Calculated results with some random noise added

formula; symmetry; system; functional; remark; result
β-Si3N4; P63/m; Ge on Si's site next to P on Si's site; approximate HSE06; "Ge_Si–P_Si(-3) has rearranged away from the named sites; some electrons of Ge_Si–P_Si(-3) may be the host's own"; binding energy (positive if they attract) (Ge_Si(-2) + P_Si(-1) → Ge_Si–P_Si(-3)) -0.47 eV
AlN; -; H(i)-N(i) complex; approximate HSE06; -; binding energy (positive if they attract) (H_i(+1) + N_i(0) → H_i–N_i(+1)) 1.47 eV